Estimated by a model fitted to DFT

At the ML-estimated r2SCAN+rVV10 level, a film of Ga(010) on CaMoO₄(001) (scheelite structure) (remark: this method failed a lab check: a work of adhesion's change between two substrates) shows an ideal work of separation (W_sep) of 0.52 J/m².

According to ML-estimated r2SCAN+rVV10, Im-3m Ta(110) on Cmcm TiSi2(010) has a separation work of 4.71 J/m².

According to ML-estimated r2SCAN+rVV10, a film of orthorhombic SrHfO₃(001) on orthorhombic BaZnF₄(010) has a separation work of 1.08 J/m².

According to ML-estimated r2SCAN+rVV10, Be(0001) on Li3PO4(010) (lithiophosphate structure) (remark: this method failed a lab check: a work of adhesion's change between two substrates) has an ideal work of separation (W_sep) of 0.66 J/m².